Surrogate-model predictions

[surrogate r²SCAN+rVV10] hexagonal Nb2GaC(0001)/hexagonal WS2(0001) junction (remark: this method failed a lab check: work of separation): work of separation W_sep = 2 J m-2
[surrogate r²SCAN+rVV10] Fm-3m VN(100) on Fm-3m PrN(100) (remark: this method failed a lab check: work of separation): work of separation W_sep = 1.2 J m-2
[surrogate r²SCAN+rVV10] tetragonal MoO2(100)/cubic Pd3Sn(110) junction: work of separation W_sep = 1.2 J m-2
[surrogate r²SCAN+rVV10] cubic ThRh3(111)/rhombohedral LiCoO2(0001) junction (remark: this method failed a lab check: work of separation): work of separation W_sep = 1.7 J m-2
[surrogate r²SCAN+rVV10] cubic YP(100)/cubic ZnSe2(100) junction (remark: this method failed a lab check: work of separation): work of separation W_sep = 0.8 J m-2
[surrogate r²SCAN+rVV10] monoclinic Ca3WO6(10-1)/cubic CdTe(110) junction: work of separation W_sep = 0.5 J m-2
[surrogate r²SCAN+rVV10] interface between Ga(010) and SrO-ended SrTiO3(001) (remark: this method failed a lab check: a work of adhesion's change between two substrates): work of separation W_sep = 0.7 J m-2
[surrogate r²SCAN+rVV10] cubic LaNi2(111)/hexagonal Li3As(0001) junction (remark: this method failed a lab check: work of separation): work of separation W_sep = 1.4 J m-2
[surrogate r²SCAN+rVV10] cubic PbS(100)/cubic RbCl(100) junction: work of separation W_sep = 0.2 J m-2
[surrogate r²SCAN+rVV10] cubic TbHg(111)/hexagonal ThIr5(11-21) junction: work of separation W_sep = 4 J m-2
[surrogate r²SCAN+rVV10] tetragonal RbAgO(101)/tetragonal Ba3SiO5(110) junction: work of separation W_sep = 1.3 J m-2
[surrogate r²SCAN+rVV10] rhombohedral Y2C(0001)/rhombohedral MgPSe3(0001) junction (remark: this method failed a lab check: work of separation): work of separation W_sep = 2.4 J m-2